Crystal	Symmetry	Method	Remark	Result
orthorhombic Mg₂AgSi₃	Fmmm, No. 69	ML-r²SCAN	-	bulk modulus 77 GPa
MoS₂(0001) [R3m] on SrS₂(100) [I4/mcm]	-	ML-r²SCAN+rVV10 with HSE06 band edges	-	valence offset (film less substrate) -0.65 eV
cubic HfZr₃BO₃ (100)	Pm-3m, No. 221	ML-r²SCAN	-	surface energy 1.40 J/m2
Al₂₃.₁La₁₁Zr₆.₅O₄₉.₉N₉.₅ glass	-	ML-r²SCAN with HSE06's shift	a learned potential made the glass; this method failed a lab check	predicted Tauc gap 4.35 eV
Pt(111) coating on Al₂SiO₅(101)	-	ML-r²SCAN+rVV10 with HSE06 band edges	-	electron barrier 3.68 eV
Al₂₇.₂La₇.₂Y₅.₆O₆₀ glass	-	ML-r²SCAN+rVV10	a learned potential made the glass	formation energy -3.43 eV/atom
Zn₂₂.₈Si₈.₈Sn₅.₆W₂.₈O₆₀ glass	-	ML-r²SCAN	a learned potential made the glass	static dielectric constant 11.1
Ru₃Co/HfSiO₄ stack	-	ML-r²SCAN	a learned potential made the glass	unrelaxed work of separation 1.11 J/m²
triclinic ZrC₃As₄O₁₂N₈H₂₀	P1, No. 1	ML-HSE06+D3	-	predicted band gap 5.44 eV
amorphous Si30Se70	-	ML-r²SCAN+rVV10	a learned potential made the glass	Young's modulus 12.0 GPa
monoclinic K₂CaCd₂O₄	C2/m, No. 12	ML-B3LYP	-	predicted band gap 2.97 eV
YVSi2	Pbam	ML-r²SCAN	-	shear modulus 88 GPa